ML-HSE06 + SOC predicts that GaSb/In0.625Al0.1875Ga0.1875As0.4375Sb0.5625 on InAs(001) (remark: this method failed a lab check) has a conduction band lineup (In₀.₆₂₅Al₀.₁₈₇₅Ga₀.₁₈₇₅As₀.₄₃₇₅Sb₀.₅₆₂₅ measured from GaSb) of -0.37 eV.
ML-HSE06 + SOC gives the In₀.₁₂₅Al₀.₆₂₅Ga₀.₂₅As₀.₂₅Sb₀.₇₅/CdMgSe (Cd content 12.5%) interface, (001) orientation, at the in-plane lattice constant of InP (remark: this method failed a lab check) a conduction band lineup (Cd₀.₁₂₅Mg₀.₈₇₅Se measured from In₀.₁₂₅Al₀.₆₂₅Ga₀.₂₅As₀.₂₅Sb₀.₇₅) of -0.32 eV.
ML-HSE06 + SOC predicts that In0.1875Ga0.8125As0.6875Sb0.3125/In0.25Al0.75As on In0.375Al0.625As(001) (remark: this method failed a lab check) has a conduction band lineup (In₀.₂₅Al₀.₇₅As measured from In₀.₁₈₇₅Ga₀.₈₁₂₅As₀.₆₈₇₅Sb₀.₃₁₂₅) of 0.53 eV.
ML-HSE06 + SOC predicts that the InAlP (In content 56.25%)/AlGaP (Al content 18.75%) interface, (001) orientation, at the in-plane lattice constant of GaAs (remark: this method failed a lab check) has a conduction band lineup (Al₀.₁₈₇₅Ga₀.₈₁₂₅P measured from In₀.₅₆₂₅Al₀.₄₃₇₅P) of -0.20 eV.
ML-HSE06 + SOC gives the AlGaAs (Al content 87.5%)/AlGaAs (Al content 31.25%) interface, (110) orientation, at the in-plane lattice constant of AlAs (remark: this method failed a lab check) a conduction band lineup (Al₀.₃₁₂₅Ga₀.₆₈₇₅As measured from Al₀.₈₇₅Ga₀.₁₂₅As) of 0.04 eV.
ML-HSE06 + SOC gives the In₀.₅₆₂₅Al₀.₄₃₇₅As₀.₈₇₅Sb₀.₁₂₅/AlAsSb (Sb content 87.5%) interface, (001) orientation, at the in-plane lattice constant of AlAs₀.₃₇₅Sb₀.₆₂₅ (remark: this method failed a lab check) a conduction band lineup (AlAs₀.₁₂₅Sb₀.₈₇₅ measured from In₀.₅₆₂₅Al₀.₄₃₇₅As₀.₈₇₅Sb₀.₁₂₅) of 0.67 eV.
ML-HSE06 + SOC predicts that the In₀.₅Al₀.₄₃₇₅Ga₀.₀₆₂₅As/Al₀.₆₈₇₅Ga₀.₃₁₂₅As₀.₃₁₂₅Sb₀.₆₈₇₅ interface, (001) orientation, at the in-plane lattice constant of In₀.₆₂₅Al₀.₃₇₅As (remark: this method failed a lab check) has a conduction band lineup (Al₀.₆₈₇₅Ga₀.₃₁₂₅As₀.₃₁₂₅Sb₀.₆₈₇₅ measured from In₀.₅Al₀.₄₃₇₅Ga₀.₀₆₂₅As) of 0.66 eV.
ML-HSE06 + SOC gives the InGaAs (In content 37.5%)/AlGaAs (Al content 87.5%) interface, (001) orientation, at the in-plane lattice constant of GaAs₀.₁₂₅Sb₀.₈₇₅ (remark: this method failed a lab check) a conduction band lineup (Al₀.₈₇₅Ga₀.₁₂₅As measured from In₀.₃₇₅Ga₀.₆₂₅As) of 0.71 eV.
ML-HSE06 + SOC predicts that Zn0.5Cd0.5S/Zn0.125Mg0.875S0.125Se0.875 on GaAs(001) (remark: this method failed a lab check) has a conduction band lineup (Zn₀.₁₂₅Mg₀.₈₇₅S₀.₁₂₅Se₀.₈₇₅ measured from Zn₀.₅Cd₀.₅S) of 0.73 eV.
ML-HSE06 + SOC gives the InGaAs (In content 25%)/InAsP (P content 56.25%) interface, (001) orientation, at the in-plane lattice constant of InP (remark: this method failed a lab check) a conduction band lineup (InAs₀.₄₃₇₅P₀.₅₆₂₅ measured from In₀.₂₅Ga₀.₇₅As) of 0.04 eV.
ML-HSE06 + SOC predicts that the Al₀.₂₅Ga₀.₇₅As₀.₅₆₂₅P₀.₁₈₇₅Sb₀.₂₅/AlGaAs (Al content 50%) interface, (001) orientation, at the in-plane lattice constant of InP (remark: this method failed a lab check) has a conduction band lineup (Al₀.₅Ga₀.₅As measured from Al₀.₂₅Ga₀.₇₅As₀.₅₆₂₅P₀.₁₈₇₅Sb₀.₂₅) of 0.11 eV.
ML-HSE06 + SOC gives InAs/In0.1875Ga0.8125As0.0625P0.125Sb0.8125 on InAs0.4375Sb0.5625(001) (remark: this method failed a lab check) a conduction band lineup (In₀.₁₈₇₅Ga₀.₈₁₂₅As₀.₀₆₂₅P₀.₁₂₅Sb₀.₈₁₂₅ measured from InAs) of 0.54 eV.
ML-HSE06 + SOC predicts that the ZnSSe (Se content 68.75%)/GaAsP (P content 75%) interface, (110) orientation, at the in-plane lattice constant of ZnSe₀.₈₁₂₅Te₀.₁₈₇₅ (remark: this method failed a lab check) has a conduction band lineup (GaAs₀.₂₅P₀.₇₅ measured from ZnS₀.₃₁₂₅Se₀.₆₈₇₅) of 0.09 eV.
ML-HSE06 + SOC gives the In₀.₆₈₇₅Al₀.₃₁₂₅As₀.₈₇₅P₀.₁₂₅/In₀.₃₇₅Al₀.₆₂₅As₀.₈₇₅Sb₀.₁₂₅ interface, (001) orientation, at the in-plane lattice constant of GaAs (remark: this method failed a lab check) a conduction band lineup (In₀.₃₇₅Al₀.₆₂₅As₀.₈₇₅Sb₀.₁₂₅ measured from In₀.₆₈₇₅Al₀.₃₁₂₅As₀.₈₇₅P₀.₁₂₅) of 0.29 eV.
ML-HSE06 + SOC gives the MgSeTe (Te content 75%)/Zn₀.₁₈₇₅Cd₀.₆₈₇₅Mg₀.₁₂₅Te interface, (001) orientation, at the in-plane lattice constant of CdTe (remark: this method failed a lab check) a conduction band lineup (Zn₀.₁₈₇₅Cd₀.₆₈₇₅Mg₀.₁₂₅Te measured from MgSe₀.₂₅Te₀.₇₅) of -0.61 eV.
ML-HSE06 + SOC gives the AlGaAs (Al content 81.25%)/magnesium sulfide interface, (001) orientation, at the in-plane lattice constant of GaAs₀.₅Sb₀.₅ (remark: this method failed a lab check) a conduction band lineup (MgS measured from Al₀.₈₁₂₅Ga₀.₁₈₇₅As) of 0.28 eV.
ML-HSE06 + SOC predicts that the AlGaSb (Al content 68.75%)/AlAsSb (Sb content 87.5%) interface, (001) orientation, at the in-plane lattice constant of In₀.₁₅Ga₀.₈₅As (remark: this method failed a lab check) has a conduction band lineup (AlAs₀.₁₂₅Sb₀.₈₇₅ measured from Al₀.₆₈₇₅Ga₀.₃₁₂₅Sb) of -0.05 eV.
ML-HSE06 + SOC gives the InAlAs (In content 75%)/In₀.₆₈₇₅Al₀.₃₁₂₅As₀.₇₅Sb₀.₂₅ interface, (001) orientation, at the in-plane lattice constant of GaSb (remark: this method failed a lab check) a conduction band lineup (In₀.₆₈₇₅Al₀.₃₁₂₅As₀.₇₅Sb₀.₂₅ measured from In₀.₇₅Al₀.₂₅As) of 0.14 eV.
ML-HSE06 + SOC gives the MgZnO (Mg content 18.75%)/InAlN (In content 25%) interface, (0001) orientation, at the in-plane lattice constant of ZnO (remark: this method failed a lab check) a conduction band lineup (In₀.₂₅Al₀.₇₅N measured from Mg₀.₁₈₇₅Zn₀.₈₁₂₅O) of 0.22 eV.
ML-HSE06 + SOC gives the InGaAs (In content 93.75%)/In₀.₁₈₇₅Al₀.₈₁₂₅As₀.₅Sb₀.₅ interface, (110) orientation, at the in-plane lattice constant of InP (remark: this method failed a lab check) a conduction band lineup (In₀.₁₈₇₅Al₀.₈₁₂₅As₀.₅Sb₀.₅ measured from In₀.₉₃₇₅Ga₀.₀₆₂₅As) of 0.97 eV.
ML-HSE06 + SOC predicts that the In₀.₁₈₇₅Al₀.₁₂₅Ga₀.₆₈₇₅As/GaPSb (Sb content 12.5%) interface, (001) orientation, at the in-plane lattice constant of Si₀.₅₆₂₅Ge₀.₄₃₇₅ (remark: this method failed a lab check) has a conduction band lineup (GaP₀.₈₇₅Sb₀.₁₂₅ measured from In₀.₁₈₇₅Al₀.₁₂₅Ga₀.₆₈₇₅As) of 0.18 eV.
ML-HSE06 + SOC predicts that the ZnMgSe (Zn content 18.75%)/GaAsSb (Sb content 25%) interface, (110) orientation, at the in-plane lattice constant of InP (remark: this method failed a lab check) has a conduction band lineup (GaAs₀.₇₅Sb₀.₂₅ measured from Zn₀.₁₈₇₅Mg₀.₈₁₂₅Se) of -0.66 eV.
ML-HSE06 + SOC predicts that the SiSn (Sn content 6.25%)/germanium interface, (001) orientation, at the in-plane lattice constant of Si₀.₁₂₅Ge₀.₈₇₅ (remark: this method failed a lab check) has a conduction band lineup (Ge measured from Si₀.₉₃₇₅Sn₀.₀₆₂₅) of 0.62 eV.
ML-HSE06 + SOC predicts that the In₀.₀₆₂₅Al₀.₂₅Ga₀.₆₈₇₅N/InAlN (In content 25%) interface, (0001) orientation, at the in-plane lattice constant of GaN (remark: this method failed a lab check) has a conduction band lineup (In₀.₂₅Al₀.₇₅N measured from In₀.₀₆₂₅Al₀.₂₅Ga₀.₆₈₇₅N) of -0.03 eV.